* Zr2Cu2In (P42/mnm), Cu and In on each other's sites, charge: 0: ML-DFT-r2SCAN swap energy ΔE_swap for two nearby atoms 1.68 eV
* Ti2Ge3Si (Pmma), Ge and Si on each other's sites, charge: 0: ML-DFT-r2SCAN swap energy ΔE_swap for two nearby atoms -0.11 eV